These calculated values have been blurred a little, so none is exact.

The table lists the approximate HSE06 binding energy (positive if they attract) (As_Ga(0) + Be_Ga(-1) → As_Ga–Be_Ga(-1)) for As on Ga's site next to Be on Ga's site in zinc-blende GaAs (F-43m) as 0.21 eV.
Result for the aluminum-copper pair (Al_Hf–Cu_i) in monoclinic HfO2 (#14), approximate HSE06 level, binding energy (positive if they attract) (Al_Hf(-1) + Cu_i(+2) → Al_Hf–Cu_i(+1)): about 1.54 eV.
Evaluating the binding energy (positive if they attract) (C_N(-1) + Cd_Ga(-1) → C_N–Cd_Ga(-2)) for the carbon-cadmium pair (C_N–Cd_Ga) in α-GaN with approximate HSE06 gives about -1.09 eV.
When a vacancy of N next to interstitial H in BN (F-43m) (remark: the atom fills the vacancy; v_N–H_i can rearrange into a lower defect; v_N can rearrange into a lower defect) is treated with approximate HSE06, the binding energy (positive if they attract) (Fermi level at mid-gap) is 3.21 eV.
In the approximate HSE06 description of the lithium-scandium pair (Li_Al–Sc_Al) in 2H-AlN, the binding energy (positive if they attract) (Fermi level at the conduction band's bottom) is about -0.47 eV.
The approximate HSE06 functional places the binding energy (positive if they attract) (Fermi level at the valence band's top) for the germanium-nitrogen pair (Ge_Si–N_Si) in Si-I at -0.2 eV.
The approximate PBE0 number for the binding energy (positive if they attract) (Al_Y(0) + Ge_Y(-3) → Al_Y–Ge_Y(-3)) of the aluminum-germanium pair (Al_Y–Ge_Y) in cubic Y2O3 (remark: some electrons of Al_Y–Ge_Y(-3) may be the host's own; some electrons of Ge_Y(-3) may be the host's own) is 0.89 eV.
When Al on Hf's site next to Mg on Hf's site in monoclinic HfO2 (P21/c) is treated with approximate HSE06, the binding energy (positive if they attract) (Fermi level at mid-gap) is about -0.37 eV.
Approximate HSE06 puts the binding energy (positive if they attract) (Fermi level at the conduction band's bottom) for the aluminum-sodium pair (Al_Ti–Na_Sr) in tetragonal TiSrO3 (remark: sensitive to the host's soft mode; the perfect host can distort, which the reference lacks) at -0.24 eV.
In this work, the binding energy (positive if they attract) (Ge_Y(+1) + O_i(+1) → Ge_Y–O_i(+2)) for Ge on Y's site next to interstitial O in cubic Y2O3 (Ia-3) at the approximate PBE0 level is about 0.62 eV.
In the approximate PBE0 description of Hf on Y's site next to Si on Y's site in cubic Y2O3 (Ia-3), the binding energy (positive if they attract) (Hf_Y(-1) + Si_Y(-1) → Hf_Y–Si_Y(-2)) is about 1.22 eV.
[approximate r2SCAN] The binding energy (positive if they attract) (P_C(+1) + O_i(0) → P_C–O_i(+1)) for the phosphorus-oxygen pair (P_C–O_i) in 4H-SiC (remark: P_C–O_i(+1) is lower with its parts further apart) is about -0.30 eV.
Going by approximate HSE06, the binding energy (positive if they attract) (Fermi level at the conduction band's bottom) for the germanium-vacancy pair (Ge_Ga–V_O) in beta-Ga2O3 should be about 0.6 eV.
According to approximate HSE06, the binding energy (positive if they attract) (Ge_Zr(-2) + Ti_Zr(-1) → Ge_Zr–Ti_Zr(-3)) for the germanium-titanium pair (Ge_Zr–Ti_Zr) in monoclinic ZrO2 (#14) equals -0.21 eV.
Note on the niobium-fluorine pair (Nb_Zr–F_i) in monoclinic ZrO2 (remark: Nb_Zr–F_i can rearrange into a lower defect; the host may rearrange around F_i(0); F_i can rearrange into a lower defect): binding energy (positive if they attract) (Nb_Zr(+1) + F_i(0) → Nb_Zr–F_i(+1)) with approximate PBE0 is -0.20 eV.
